Machine-learning estimates, not calculations

compound; space group; system; theory; result
wurtzite GaN; P63mc; single Hf atom replacing Ga and the Mg-on-Ga substitution side by side; ML-predicted HSE06; charge-conserving binding energy for Hf_Ga(+1) + Mg_Ga(-1) → Hf_Ga–Mg_Ga(0) 0.54 eV
zinc-blende GaAs; F-43m; single Na atom replacing Ga next to Sr substituting for Ga; estimated HSE06; binding energy (positive if they attract) (between neutral defects) 0.65 eV
monoclinic HfO2; -; complex of interstitial Li and interstitial N at nearest-neighbour separation; ML-estimated HSE06; binding energy for E_F pinned at the conduction band's bottom 0.75 eV
β-Ga2O3; -; complex of Ti substituting for Ga and an extra, interstitial Li atom; surrogate HSE06; reaction energy gain for Ti_Ga(+1) + Li_i(+1) → Ti_Ga–Li_i(+2) -0.38 eV
monoclinic ZrO2; -; I on O's site next to interstitial N; estimated HSE06; binding energy for all-neutral constituents 2.82 eV
bulk 2H-WS2; -; Be in place of one W atom paired with a missing S atom; estimated HSE06; reaction energy gain for Be_W(0) + v_S(0) → Be_W–v_S(0) 1.5 eV
bixbyite In2O3; Ia-3; nearest-neighbor pair of Mn on the In site and Hf in place of one In atom; estimated HSE06; neutral-state association energy 0.12 eV
4H-SiC; -; In_Si-S_Si pair; ML-estimated HSE06; binding energy (positive if they attract) (In_Si(-1) + S_Si(+2) → In_Si–S_Si(+1)) 1.06 eV
Cu2O; Pn-3m; B_Cu-Na_i complex; estimated HSE06; energy gain upon B_Cu(0) + Na_i(+1) → B_Cu–Na_i(+1) 0.25 eV
β-Si3N4; P63/m; Sb atom occupying a Si site beside a Ge_Si substitution; surrogate HSE06; binding energy for all-neutral constituents 0.01 eV
Hf0.5Zr0.5O2 in hafnia's polar orthorhombic form, with Hf and Zr in alternate (001) planes; -; 1NN complex of F occupying one O site with Re occupying one Hf site; ML-estimated HSE06; energy lowering upon pairing, F_O(+1) + Re_Hf(0) → F_O–Re_Hf(+1) 0 eV
anatase TiO2; I41/amd; F on O's site next to S on O's site; ML-estimated HSE06; complex binding energy for total charge +1 0.09 eV
bulk hexagonal BN; -; Ge_B-S_N pair; surrogate HSE06; complex binding energy with E_F at mid-gap 0.9 eV
θ-Al2O3; -; Hf at an Al site paired with substitutional Sb on the Al sublattice; ML-HSE06; E_B (neutral) 0.79 eV
wurtzite BeO; -; Hf_Be-Sb_Be pair; ML-HSE06; binding energy (positive if they attract) (Hf_Be(+2) + Sb_Be(+3) → Hf_Be–Sb_Be(+5)) -3.4 eV
Si2N2O; Cmc21; As_Si substitution next to a vacancy on the O site; ML-HSE06; binding energy of the complex formed via As_Si(0) + v_O(0) → As_Si–v_O(0) 2.2 eV